These calculated values have been blurred a little, so none is exact

1. monoclinic HfO2 (space group P21/c), Mg on Hf's site next to interstitial Cu: approximate HSE06 pair binding energy for (Mg_Hf–Cu_i) (q = -3) formed from Mg_Hf (q = -2) + Cu_i (q = -1) (energy released on pairing) 0.48 eV
2. wurtzite GaN, interstitial hydrogen adjacent to an oxygen-on-nitrogen substitution: approximate HSE06 pair binding energy for EF at the VBM (energy released on pairing) -0.71 eV
3. sapphire (Al2O3), magnesium-on-aluminum substitution adjacent to a carbon-on-aluminum substitution: approximate HSE06 ε(-2/-1) − Ev 5.3 eV
4. wurtzite AlN, interstitial hydrogen adjacent to a zinc-on-aluminum substitution: approximate HSE06 pair binding energy for neutral pair from neutral constituents (energy released on pairing) 4.82 eV
5. monoclinic ZrO2 (space group P21/c), Si on Zr's site next to Y on Zr's site: approximate HSE06 (remark: some electrons of Si_Zr–Y_Zr(-3) may be the host's own) ε(-3/-1) − Ev 4.73 eV
6. 4H-SiC (space group P63mc), C on Si's site next to Ge on Si's site: approximate HSE06 pair binding energy for EF at the VBM (energy released on pairing) 0.14 eV
7. ordered Hf0.5Zr0.5O2 (space group Pc), scandium-on-hafnium substitution adjacent to an aluminum-on-zirconium substitution, an ordered alloy: approximate HSE06 (remark: Al_Zr–Sc_Hf(+2) can rearrange into a lower defect; the host may rearrange around Al_Zr–Sc_Hf(+2); the host may rearrange around Al_Zr–Sc_Hf(0); Al_Zr–Sc_Hf can rearrange into a lower defect) ε(0/+2) − Ev 0.8 eV
8. zinc-blende Si0.5Ge0.5, interstitial hydrogen adjacent to a gallium-on-silicon substitution, an ordered alloy: approximate HSE06 pair binding energy for (Ga_Si–H_i) (q = -2) formed from Ga_Si (q = -1) + H_i (q = -1) (energy released on pairing) -0.13 eV
9. bixbyite Y2O3, germanium-on-yttrium substitution adjacent to an aluminum-on-yttrium substitution: approximate HSE06 (remark: some electrons of Al_Y–Ge_Y(-3) may be the host's own; some electrons of Ge_Y(-3) may be the host's own) pair binding energy for (Al_Y–Ge_Y) (q = -3) formed from Al_Y (q = 0) + Ge_Y (q = -3) (energy released on pairing) 0.45 eV
10. zinc-blende ZnS, germanium interstitial migration, neutral charge state: approximate HSE06 barrier to long-range migration in three dimensions 0.19 eV
11. hexagonal BN, chromium interstitial migration, neutral charge state: approximate r2SCAN (remark: At the highest saddle the closed shell isn't the lowest electronic state; If the spin changes on the way, to 4 unpaired electrons, the barrier in r2SCAN could be as low as 0.35 eV; If the spin changes on the way, to 4 unpaired electrons, the barrier in HSE06 could be as low as 0.19 eV; If the spin changes on the way, to 2 unpaired electrons, the barrier in r2SCAN in the smaller cell could be as low as 1.31 eV) migration energy for two-dimensional diffusion in the (0 0 1) plane 2.34 eV
12. cubic diamond (C), substitutional silicon adjacent to substitutional sulfur: approximate HSE06 ε(0/+1) − Ev 3.23 eV
13. rutile SnO2 (space group P42/mnm), Al on Sn's site next to In on Sn's site: approximate HSE06 Ec − ε(-2/-1) 1.84 eV
14. InGaZnO4 (space group P2/m), Mg on Zn's site next to Zn on Ga's site, an ordered alloy: approximate HSE06 pair binding energy for (Mg_Zn–Zn_Ga) (q = -1) formed from Mg_Zn (q = 0) + Zn_Ga (q = -1) (energy released on pairing) -0.16 eV
15. bixbyite In2O3, indium vacancy adjacent to a fluorine-on-oxygen substitution: approximate HSE06 (remark: the host may rearrange around F_O–v_In(+1)) ε(-2/+1) − Ev 1.61 eV
16. diamond-cubic Ge (space group Fd-3m), As on Ge's site next to B on Ge's site: approximate HSE06 pair binding energy for (As_Ge–B_Ge) (q = 0) formed from As_Ge (q = +1) + B_Ge (q = -1) (energy released on pairing) 0.14 eV
17. MgO (space group Fm-3m), Ga on Mg's site next to Sc on Mg's site: approximate HSE06 pair binding energy for (Ga_Mg–Sc_Mg) (q = 0) formed from Ga_Mg (q = -1) + Sc_Mg (q = +1) (energy released on pairing) 0.49 eV
18. zinc-blende GaAs (space group F-43m), interstitial hydrogen adjacent to a silicon-on-gallium substitution: approximate HSE06 pair binding energy for (Si_Ga–H_i) (q = +2) formed from Si_Ga (q = +1) + H_i (q = +1) (energy released on pairing) -0.37 eV